Estimates, from a fitted model

# ML-estimated mean atomic volume [Å³]; ML-estimated Young's modulus [GPa]; ML-estimated Debye temperature [K]
Ag3Gd3Ge5Mn2 | 19.1 120 276
K1.98Rb0.02FeP2O7 | 14.8 56 381
Zn0.6Ba0.4Sb2F12 | 14.4 37 244
LiCr1.01Mn0.99O4 | 10.1 130 541
Sr2CdSe3 | 28 59 219
CoZrBr7 (P21) | 30 20 142
La3GaH3 | 21 73 271
Cs6K3InSb4 | 44 17 120
LiCdAsO4 (Pnma) | 12.4 90 377
YGe1.94B0.06Ru3 | 16.2 220 388
K2H4CAuF11 | 13.2 16 188
KP2H4TiO9 | 11.4 64 431
Fe3S3N | 15.1 110 369
Gd6MoO12 | 14.0 170 392
Li0.3In0.7Se | 25 45 202
Ir0.89Co0.11O2 | 10.6 240 428
Tb3As5O12 | 15.2 80 332
ScZnSi | 17.1 170 481
Ca3BCNF2 | 15.0 90 475
K0.9Zn0.1W1.76Ga0.24N3 | 13.8 180 363
W5SiP2 | 14.2 330 365
TaCu2Te2 | 21 66 184
Cs12TaHg3N3F14 | 26 23 131
Cs4H5O3F3 | 17.9 19 171
NaLaTe2 | 34 41 179
MnFeN5 | 13.1 68 388
K3PrSi3H2O10 | 14.1 69 397
NaI0.9F0.1 (Fm-3m) | 32 23 175
Cu3P2 | 14.0 120 325
La3Mg6Ga3SnS16 | 21 78 326
NiP2O4 | 12.1 90 440
LiMgPN2O6 | 11.3 63 436